# Approximate values from a learned model for possibly hypothetical materials

mercury manganese fluoride HgMnF2 in #166 / ML-HSE06 / predicted VBM–CBM gap 0.00 eV
GaAs0.25Sb0.75/In0.1875Al0.3125Ga0.5Sb interface on InAs(001) / ML-HSE06 + SOC (remark: this method failed a lab check) / valence band discontinuity ΔEv (positive if higher in the first layer) 0.00 eV
(0001)-oriented intermetallic FrTh3In3 surface in #166 / ML-r²SCAN / E_vac − EF 2.02 eV
Sr5TeS4 in R3m, (11-20) surface, from the bulk band edges / ML-r2SCAN+rVV10 / VBM depth below vacuum 3.93 eV